* Si3W2O12 [Pbcn]: ML-DFT (r2SCAN) (remark: without LO-TO splitting) highest zone-center phonon 1212 cm-1
* film of hafnium digermanide (010) on Si2CN4(100): ML-r²SCAN+rVV10 (remark: this method failed a lab check) work of separation 1.7 J/m²
* Mg2S4W [I-42m], substitutional Ti impurity at the Mg site: ML-r²SCAN+rVV10 with HSE06 band edges (remark: further charges may be stable) transition level above valence band (+1/0) 0.9 eV
* O6Si2Zr [C2]: ML-DFT (r2SCAN) static dielectric constant 5.4
* calciotantite (CaO11Ta4), substitutional S impurity at the Ta site: ML-hybrid DFT (HSE06) (remark: further charges may be stable) transition level above valence band (+1/0) 2.3 eV
* Cl8CsH2Mo [P21]: ML-r²SCAN+U+rVV10 hole mass 9 m_e
* Al7Ga4HfIr2Sc2 [P-4m2]: ML-DFT (r2SCAN) plasma frequency 3.5 eV
* Br4Cs2Hg [P21/c]: ML-r²SCAN+rVV10 hole mass 3 m_e
* MgSe2Sr [P-1]: ML-r²SCAN+rVV10 (remark: without LO-TO splitting) highest zone-center phonon 297 cm-1
* HfMo2 [Fd-3m]: ML-PBEsol + SOC resistivity at 300 K 13 μΩ cm
* bilayer Mg2Tl2Se5: ML-r²SCAN+rVV10 (remark: this method failed a lab check) work of separation 0.28 J/m²
* TiAl2 on 3C-SiC(110): ML-DFT (r2SCAN) interface energy 2.2 J/m²